## PdO2 (Pnnm), P(O) center
ML-DD-RSH-CAM results
remark: further charges may be stable
charge-state transition level (+/0) referenced to the VBM: 1.16 eV

## Ag2HfF6 (P-62m), S(F) center
ML-DD-RSH-CAM results
remark: further charges may be stable
charge-state transition level (+/0) referenced to the VBM: 2.77 eV

## BaSbSe2F (P21), Sb vacancy
ML-r2SCAN with HSE06 band edges results
remark: further charges may be stable
charge-state transition level (+/0) referenced to the VBM: 0.56 eV

## K2LiAlH6 (R-3m), Ba on K's site
ML-HSE06 results
remark: further charges may be stable
charge-state transition level (+/0) referenced to the VBM: 3.67 eV